Estimates for ideal, clean interfaces

{"formula": "film of Cd (0001) on TaN-ended tungsten carbide-structured TaN (10−11)", "xc": "ML-predicted r²SCAN+rVV10", "remark": "this method has passed no lab check, and failed one on pairs that react", "interfacial cleavage energy [J/m²]": 1.7}